Machine-learning estimates, not calculations

formula  symmetry  case  theory  remark  result
monoclinic hafnium oxide  -  tungsten-hafnium pair (WHf–HfO)  surrogate HSE06  shallow levels aren't counted  transition level below conduction band (0/-1) 1.17 eV
diamond cubic silicon  Fd3̄m, cubic  silicon-carbon pair (Siᵢ–C_Si)  ML-predicted HSE06  -  binding energy (positive if they attract) (C_Si(0) + Si_i(0) → C_Si–Si_i(0)) 1.39 eV
CuAu-type InGaAs₂  -  vacancy-aluminum pair (VGa–AlIn), modeled as an ordered alloy  estimated HSE06  shallow levels aren't counted  transition level above valence band (-1/-2) 0.31 eV
zinc-blende cadmium telluride  -  interstitial boron (Bᵢ) diffusion, q = -1  ML-r2SCAN  -  migration barrier 0.77 eV
hexagonal lanthanum oxide  -  manganese-arsenic pair (MnLa–AsLa)  surrogate HSE06  -  binding energy (positive if they attract) (As_La(0) + Mn_La(-2) → As_La–Mn_La(-2)) 0.59 eV
cubic scandium oxide  -  magnesium-gallium pair (MgSc–GaO)  ML-HSE06  -  binding energy (positive if they attract) (Ga_O(-1) + Mg_Sc(-1) → Ga_O–Mg_Sc(-2)) 0.08 eV
low quartz (silica)  -  gallium-silver pair (GaSi–AgSi)  surrogate HSE06  shallow levels aren't counted  transition level above valence band (-2/-3) 4.31 eV
h-boron nitride  P6₃/mmc, hexagonal  lithium-lithium pair (Liᵢ–Li_B)  ML-HSE06  -  binding energy (positive if they attract) (Li_B(-1) + Li_i(+1) → Li_B–Li_i(0)) 2.75 eV
m-zirconia  -  silicon-molybdenum pair (SiO–MoZr)  ML-predicted HSE06  -  binding energy (positive if they attract) (Mo_Zr(0) + Si_O(-2) → Mo_Zr–Si_O(-2)) 0.96 eV
β-silicon nitride  -  lutetium-hafnium pair (LuSi–HfSi)  estimated HSE06  shallow levels aren't counted  transition level above valence band (+1/0) 0.29 eV
bcc tungsten  -  vacancy-mediated rhenium diffusion on the tungsten sublattice  ML-estimated r2SCAN  -  migration barrier 2.07 eV
zircon-type hafnium silicate  -  interstitial phosphorus (Pᵢ) diffusion, q = +3  surrogate r2SCAN  -  migration barrier 1.84 eV
zinc-blende ZnSe  -  interstitial iron (Feᵢ) diffusion, q = +3  ML-r2SCAN  -  migration barrier 0.86 eV
HfZrO4  Pc  Al on Zr's site next to a vacancy of O, an ordered alloy  ML-estimated HSE06  -  binding energy (positive if they attract) (Al_Zr(-1) + v_O(-2) → Al_Zr–v_O(-3)) -0.25 eV
rutile GeO2  P42/mnm  Mg on Ge's site next to interstitial Li  surrogate HSE06  -  binding energy (positive if they attract) (between neutral defects) 3.73 eV
B1 magnesium oxide  -  cobalt-boron pair (Coᵢ–B_Mg)  surrogate HSE06  shallow levels aren't counted  transition level above valence band (-1/-2) 6.19 eV